Estimated by a model fitted to DFT

film of D022 NbGa₃(112) on cubic Fe(110) / ML-r2SCAN+rVV10 / work of separation: 3.77 J/m²
film of orthorhombic Cu₃Ge(001) on orthorhombic Ti₃B₄(001) / ML-r2SCAN+rVV10 / work of separation: 3.22 J/m²
Fm-3m Rb2PtCl6(110) on F-43m NbFeSb(110) / ML-r2SCAN+rVV10 / work of separation: 1.39 J/m²
Hf(0001) in contact with rock salt-type NaF(110) / ML-r2SCAN+rVV10 (remark: this method failed a lab check: a work of adhesion's change between two substrates) / work of separation: 0.93 J/m²
film of cubic TaN(100) on orthorhombic MgB₇(001) / ML-r2SCAN+rVV10 (remark: this method failed a lab check: work of separation) / work of separation: 2.26 J/m²
film of fcc Pt(111) on cubic V₃Sb(100) / ML-r2SCAN+rVV10 / work of separation: 4.79 J/m²
film of orthorhombic Nb₂C(100) on tetragonal CuAl₂(101) / ML-r2SCAN+rVV10 / work of separation: 3.77 J/m²
P63/mmc Tc(10-10) on P4/mbm Ta3B2(111) / ML-r2SCAN+rVV10 / work of separation: 5.98 J/m²
film of monoclinic Bi₂In₄S₉(100) on thortveitite-type In₂Si₂O₇(110) / ML-r2SCAN+rVV10 / work of separation: 0.48 J/m²
P4/mmm FePd(001) on I4/mmm Sr4As2O(001) / ML-r2SCAN+rVV10 (remark: this method failed a lab check: work of separation) / work of separation: 1.72 J/m²
film of rock-salt HoS(100) on zircon-type TaBO₄(110) / ML-r2SCAN+rVV10 (remark: this method failed a lab check: work of separation) / work of separation: 1.17 J/m²
film of rhombohedral LaCuO₂(011̄2) on rhombohedral RbTmS₂(101̄4) / ML-r2SCAN+rVV10 / work of separation: 0.92 J/m²